| Compound | Space group | Theory | Remark | Result |
|---|---|---|---|---|
| Si15H14F2O3S | P-1 | ML-r2SCAN with spin–orbit coupling | - | linear spin-splitting coefficient for holes 0.0000 eV Å |
| TeMn(SeO4)2 | R-3 | ML-r2SCAN+U | - | highest long-wavelength LO phonon frequency ω_LO 902 cm⁻¹ |
| Co6Al5Si | Cmmm | ML-r2SCAN | - | vibrational free energy F_vib at T = 600 K -67 meV atom⁻¹ |
| IrP4 | C2/m | ML-r2SCAN | - | ε_ionic 1.93 |
| Zr6FeAs2 | P-62m | ML-r2SCAN | - | Im ε_inter at ħω = 1 eV 39.0 |
| Sr7CaPd2O12 | R32 | ML-r2SCAN | - | vibrational free energy F_vib at T = 50 K 53.5 meV atom⁻¹ |
| Hf5Zn2 | C2/c | ML-r2SCAN | - | B/G 2.42 |
| Mg2RhSb | F-43m | ML-r2SCAN+rVV10 | - | volume per atom 17.5 Å3/atom |
| Ni3Ge2Mo3PtRh3 | P3m1 | ML-r2SCAN | - | Im ε_inter at ħω = 0.75 eV 51 |
| Cs2PaSe3 | Cmcm | ML-DD-r2SCANH with spin-orbit coupling | - | offset of the lowest direct gap above the band gap computed with DD-r²SCANH 0.024 eV |
| Sr4Rh2HfO9 | P321 | ML-r2SCAN | - | m*_DOS,h 11.2 m_0 |
| La3Mg2Pd2Ge4 | Cmm2 | ML-r2SCAN | probably metallic, and in good metals electrons carry most of the heat | minimum lattice thermal conductivity κ_min 0.664 W m⁻¹ K⁻¹ |